Calculated results with some random noise added

Crystal	Space group	System	Method	Remark	Pair binding energy (positive = bound) for Ba_Hf⁺ + Ta_Hf⁺ -> (Ba_Hf-Ta_Hf)²⁺ [eV]
monoclinic HfO₂	P2₁/c, monoclinic	Ta on the Hf site complexed with Ba on the Hf site	approximate HSE06	the host may rearrange around Ba_Hf–Ta_Hf(+2); a lower state of Ba_Hf–Ta_Hf(+2) may be missing; the host may rearrange around Ba_Hf(+1); a lower state of Ba_Hf(+1) may be missing	-0.28